Estimates for ideal, clean interfaces

Ag(001) on OsO2(110) (rutile structure) / ML-r2SCAN+rVV10 (remark: this method has passed no lab check, and failed one on pairs that react) / interfacial cleavage energy: 1.48 J/m²
NbPd₃(112)/Co₃O₄(111) / ML-r2SCAN+rVV10 (remark: this method failed a lab check: work of separation) / work of separation (WoS): 3.12 J/m²
ZnO(10-10)/AlInN₂(110) [wurtzite (10-10)] / ML-r2SCAN+rVV10 / work of separation (WoS): 3.15 J/m²
Ir₄Si₅(100)/MnPt(110) / ML-r2SCAN+rVV10 / work of separation (WoS): 3.31 J/m²
Fe₃O₄(100)/Mg₃NF₃(100) / ML-r2SCAN+rVV10 (remark: this method failed a lab check: work of separation) / work of separation (WoS): 1.87 J/m²
Pd(111)/TiSi₂(111) (Fddd) / ML-r2SCAN+rVV10 / work of separation (WoS): 4.04 J/m²
Mg(10-10)/CuAl(10-1) / ML-r2SCAN+rVV10 / work of separation (WoS): 1.84 J/m²
TiC(100)/TiPtGe(110) / ML-r2SCAN+rVV10 (remark: this method failed a lab check: work of separation) / work of separation (WoS): 2.48 J/m²
ZrN(100)/CuAl₂(101) / ML-r2SCAN+rVV10 / work of separation (WoS): 1.79 J/m²
Cmcm YGe(001) on P4/mmm Ba2Nb5O9(001) / ML-r2SCAN+rVV10 / work of separation (WoS): 1.41 J/m²
Fe₃Al₂Si₄(001)/HgIn(10-14) / ML-r2SCAN+rVV10 / work of separation (WoS): 2.13 J/m²
TaRu(101)/Nb₅Te₄(110) / ML-r2SCAN+rVV10 / work of separation (WoS): 2.18 J/m²
AlB2-type YSi₂(10-10)/V₃S(100) / ML-r2SCAN+rVV10 / work of separation (WoS): 3.03 J/m²
Ti₂AlN(0001)/FeSn(20-21) / ML-r2SCAN+rVV10 / work of separation (WoS): 3.68 J/m²
F-43m GaN(110) on Fm-3m SrSe(100) / ML-r2SCAN+rVV10 / work of separation (WoS): 0.65 J/m²
Rh(111)/ZrIr₃(100) / ML-r2SCAN+rVV10 / work of separation (WoS): 5.35 J/m²
LaMg₃(110)/TaIr₃(100) / ML-r2SCAN+rVV10 / work of separation (WoS): 3.8 J/m²
TaIrTe₄(001)/TiTe₂(0001) / ML-r2SCAN+rVV10 / work of separation (WoS): 0.31 J/m²
ZnGa₂Te₄(100)/RbAu(100) / ML-r2SCAN+rVV10 / work of separation (WoS): 1.05 J/m²
Ti₅Si₃(10-10)/ferroelectric orthorhombic HfO₂(100) / ML-r2SCAN+rVV10 (remark: this method failed a lab check: work of separation) / work of separation (WoS): 2.48 J/m²
ZrGe(001)/ZrGeTe₄(010) / ML-r2SCAN+rVV10 (remark: this method failed a lab check: work of separation) / work of separation (WoS): 0.84 J/m²
CaCd₂Sb₂(0001)/InP(111)B / ML-r2SCAN+rVV10 / work of separation (WoS): 1.05 J/m²
Ag₂F(10-10)/TiO₂(101) (P4₂/mnm) / ML-r2SCAN+rVV10 (remark: this method failed a lab check: work of separation) / work of separation (WoS): 1.23 J/m²
Lu(10-10)/hexagonal MoTe₂(0001) / ML-r2SCAN+rVV10 (remark: this method failed a lab check: work of separation) / work of separation (WoS): 1.54 J/m²